Approximate values from a learned model for materials that may not exist.

ML-r2SCAN+rVV10 on a learned potential's paths run on SbTe3As [R-3m, #166], Te diffusion via vacancies, ion charge: -2, path: the easiest finished: migration energy ΔEm = 0.9 eV
ML-r2SCAN on a learned potential's paths run on Tc5Sn3Ge2 [P63/mmc], Sn migration by the vacancy mechanism, path: the easiest finished: migration energy ΔEm = 1.2 eV
ML-r2SCAN+rVV10 on a learned potential's paths run on Ca5Sn2P6 [Pbam, #55], Ca interstitial migration, ion charge: 2, path: the easiest finished: migration energy ΔEm = 0.8 eV
ML-HSE06 on a learned potential's paths run on Rb2ZrSi2O7 [P21/m, #11], Si diffusion via vacancies, ion charge: 2, path: the easiest finished: migration energy ΔEm = 2.1 eV
ML-r2SCAN on a learned potential's paths run on Zn2ZrIn [Fm-3m, #225], Zn interstitial migration, path: the easiest finished: migration energy ΔEm = 0.1 eV
ML-r2SCAN+rVV10 on a learned potential's paths run on Sr3SiO [Pm-3m], O migration by the interstitial mechanism, path: the easiest finished: migration energy ΔEm = 0.6 eV
ML-r2SCAN+rVV10 on a learned potential's paths run on InAs [F-43m, #216], As interstitial migration, path: the easiest finished: migration energy ΔEm = 0.3 eV
ML-r2SCAN on a learned potential's paths run on Ca3BiAs [Pmmn, #59], Ca interstitial migration, ion charge: 3, path: the easiest finished: migration energy ΔEm = 0.4 eV